Machine-learning estimates for real and hypothetical materials:

a (100)-oriented cubic In3ScP4 surface (No. 215) (from the bulk band edges) was studied in ML-DFT (r2SCAN), where its VBM depth below vacuum equals 5.18 eV.

Within ML-hybrid DFT (HSE06), the (110) surface of Ca2FeO3 (Immm) (from the bulk band edges) is found to have a VBM depth below vacuum of 4.14 eV.

Within ML-r2SCAN+rVV10, a (210) slab of cubic barium sulfide (BaS) (No. 225) (from the bulk band edges) is found to have a VBM depth below vacuum of 4.62 eV.

a (10-1)-oriented monoclinic Fr3Sb2(NO3)3F6 surface (No. 15) (from the bulk band edges) was studied in ML-DFT (r2SCAN), where its VBM depth below vacuum equals 6.41 eV.

The (001) surface of Bi2ReO3(SO4) (Pbcm) (from the bulk band edges) was studied in ML-hybrid DFT (HSE06), where its VBM depth below vacuum equals 5.84 eV.

The (101) surface of Na3BeH5 (I4/mcm) (from the bulk band edges) was studied in ML-r2SCAN+rVV10, where its VBM depth below vacuum equals 5.21 eV.

Within ML-r2SCAN+rVV10, the (110) surface of Rb3DySb2Se8 (C2/c) (from the bulk band edges) (remark: 4f levels left out) is found to have a VBM depth below vacuum of 5.19 eV.

a (100)-oriented monoclinic Ga4O5F2 surface (No. 12) (from the bulk band edges) was studied in ML-DFT (r2SCAN), where its VBM depth below vacuum equals 8.11 eV.